These calculated values have been blurred a little, so none is exact.

Q: What is the approximate DFT-r2SCAN migration barrier ΔEm in all three dimensions (upper limit) for vacancy-assisted diffusion of substitutional platinum on ruthenium sites in hcp elemental ruthenium? A: about 2.63 eV.
Here the migration barrier ΔEm in all three dimensions (upper limit) for As migration by the interstitial mechanism in GeO2 (P3121, α-quartz, charge +3) is given by approximate DFT-r2SCAN as about 0.99 eV.
For a system consisting of H migration by the interstitial mechanism in Si2N2O (Cmc21, orthorhombic, charge -1), the approximate DFT-r2SCAN migration barrier ΔEm in all three dimensions (upper limit) is about 2.89 eV.
Turning to aluminum hopping between interstitial positions in bulk 2H-tungsten(IV) selenide (+1 charge state), the approximate DFT-r2SCAN migration barrier ΔEm in all three dimensions (upper limit) amounts to 3.26 eV.
The predicted migration barrier ΔEm in all three dimensions (upper limit) for manganese hopping between interstitial positions in wurtzite gallium mononitride (+2 charge state, unpaired electrons: 5), using approximate DFT-r2SCAN, is about 2.12 eV.
Approximate DFT-r2SCAN puts the upper limit on E_mig for (2 0 -1) in-plane diffusion for P migration by the interstitial mechanism in Al2O3 (C2/m, θ-phase, charge -1) (remark: The lowest form's or the saddle's largest moves, in the smaller cell and then in HSE06, add up to over 0.8 Å, so HSE06's value is less sure) at about 3.3 eV.
Q: What is the approximate DFT-r2SCAN migration barrier ΔEm in all three dimensions (upper limit) for Br migration by the interstitial mechanism in TiO2 (I41/amd, anatase, charge -1)? A: about 1.2 eV.
For sodium hopping between interstitial positions in ordered ferroelectric hafnium zirconate (+1 charge state), the migration barrier ΔEm in all three dimensions (upper limit) expected from approximate DFT-r2SCAN is about 2.55 eV.
Going by approximate DFT-r2SCAN, the upper limit on E_mig for (0 1 0) in-plane diffusion for potassium hopping between interstitial positions in ordered ferroelectric hafnium zirconate (+1 charge state) should be 1.90 eV.
